Formula	Space group	System	Method	Remark	Result
InC$_{4}$N$_{2}$H$_{4}$I$_{3}$	P$\bar{1}$	-	ML-hybrid DFT (HSE06)	-	predicted electronic band gap 2.81 eV
ruthenium	P6$_{3}$/mmc	dilute solid solution of tin	ML-DFT (r2SCAN)	-	solution enthalpy referenced to the pure solute element 0.83 eV
Sr3SnSe4	Pmm2	-	ML-hybrid DFT (HSE06)	-	ε$_{∞}$ 7.26
MgZrPtCu	F-43m	-	ML-DFT (r2SCAN)	-	predicted electronic band gap 0.00 eV
MgBe2Te3	Cc	Te vacancy	ML-hybrid DFT (HSE06)	further charges may be stable	acceptor ionization energy (-/0) 2.20 eV
MnNO4	P2/m	(101) surface	ML-r²SCAN+rVV10	-	ionization potential (IP) 7.02 eV
Sr$_{7}$As$_{16}$TiO$_{48}$	C2/m	-	ML-hybrid DFT (HSE06)	-	predicted electronic band gap 4.24 eV
Sn (100)–monolayer MoSi$_{2}$N$_{4}$ interface	-	-	ML-r²SCAN+rVV10 with HSE06 band edges	this method failed a lab check	n-type Schottky barrier 0.44 eV